# Machine-learning estimates for materials that may not exist (not first-principles results)

compound; symmetry; case; functional; remark; result
AgAl₄LiS₄Se₃; No. 4; -; ML-HSE06; -; predicted bandgap energy 3.75 eV
AlGa₂Mo; No. 123; (111) face; ML-r²SCAN; -; E_ads(N) from r2SCAN -0.56 eV
Cr₃InTe₃; No. 176; (101̄2) face; ML-r²SCAN+rVV10; -; E_vac − E_VBM 4.51 eV
amorphous Si66Ta26Ca8 oxide; -; -; ML-r²SCAN+rVV10; a learned potential made the glass; Young's modulus 67 GPa